{"formula": "CaLaS2F", "sg": "P4/nmm, tetragonal", "xc": "ML-r²SCAN shifted to the HSE06 gap", "refractive index for 589 nm light polarised normal to the c axis": 2.41}
{"formula": "Ba8TaSb15O48", "sg": "R-3, rhombohedral", "xc": "ML-r²SCANh", "net magnetization [Bohr magnetons per atom]": 0.000}
{"formula": "TiNb3V8B8C4", "sg": "Cmmm, orthorhombic", "xc": "ML-r2SCAN meta-GGA", "spin polarization ratio at the Fermi energy (absolute value) [%]": 1.5}
{"formula": "Mn2Al2Br5F5", "sg": "C2, monoclinic", "xc": "ML-HSE06 hybrid DFT", "αe [Å³ per formula unit]": 26.9}
{"formula": "LaY3InC4", "sg": "R32, rhombohedral", "xc": "ML-r2SCAN meta-GGA", "average sound velocity [km/s]": 3.21}
{"formula": "Mo2Zn9Ga3", "sg": "P-3m1", "xc": "ML-r2SCAN meta-GGA", "αs (opaque sample) [%]": 53.8}
{"formula": "WPdPt", "sg": "I4mm, tetragonal", "xc": "ML-r2SCAN meta-GGA", "formation energy with SOC [eV atom⁻¹]": -0.14}
{"formula": "LaRbS2", "sg": "I41md, tetragonal", "xc": "ML-r²SCAN shifted to the HSE06 gap", "estimated onset energy in excess of the band gap Eg [eV]": 0.202}